# Learned estimates of DFT results (not calculations)

Pd2B on Si(001), with segregated Hf / ML-DFT (r2SCAN) / interface energy: 0.07 J/m²
Ta2Si/InGaP2 (110) interface / ML-DFT (r2SCAN) / interface energy: 1.15 J/m²
Sc2Pt/Si (110) interface, with segregated Ba / ML-DFT (r2SCAN) / interface energy: 0.10 J/m²
IrSn2/ZnTe (001) interface / ML-DFT (r2SCAN) / interface energy: 0.90 J/m²
VPd2/CdSe (000-1) interface / ML-DFT (r2SCAN) / interface energy: 0.56 J/m²
V3Pd/Ge (001) interface / ML-DFT (r2SCAN) / interface energy: 0.54 J/m²
Pt2Sn3/GaN (10-10) interface / ML-DFT (r2SCAN) / interface energy: 1.53 J/m²
Zr5Ge3/ZnO (0001) interface / ML-DFT (r2SCAN) / interface energy: -2.73 J/m²
W2B/diamond (111) interface / ML-DFT (r2SCAN) / interface energy: 3.96 J/m²
Ca5Au2 on InGaAs2(110) / ML-DFT (r2SCAN) / interface energy: -1.35 J/m²
PdCu on ZnS(001) / ML-DFT (r2SCAN) / interface energy: 0.96 J/m²
MgB2/Si (111) interface, with segregated H / ML-DFT (r2SCAN) / interface energy: 0.80 J/m²
ScRe2/4H-SiC (0001) interface / ML-DFT (r2SCAN) / interface energy: 0.82 J/m²
TaRu on ZnO(10-10) / ML-DFT (r2SCAN) / interface energy: -0.03 J/m²
Pt3In/Ge (111) interface / ML-DFT (r2SCAN) / interface energy: -0.25 J/m²
PdCu3/c-BN (001) interface / ML-DFT (r2SCAN) / interface energy: 4.68 J/m²
Ti3SiC2/CdSe (0001) interface / ML-DFT (r2SCAN) / interface energy: -1.71 J/m²
ZrCr2/c-BN (001) interface / ML-DFT (r2SCAN) / interface energy: 2.97 J/m²
LaNi3/Ge (111) interface / ML-DFT (r2SCAN) / interface energy: -0.98 J/m²
HfB2/N-terminated diamond (001) interface / ML-DFT (r2SCAN) / interface energy: 2.61 J/m²
Sn/InAlP2 (001) interface / ML-DFT (r2SCAN) / interface energy: 0.37 J/m²
RuGa/BeTe (110) interface / ML-DFT (r2SCAN) / interface energy: 0.85 J/m²
MnSi/GaN (10-10) interface / ML-DFT (r2SCAN) / interface energy: 2.59 J/m²
MoRh3/AlGaN2 (000-1) interface / ML-DFT (r2SCAN) / interface energy: 1.81 J/m²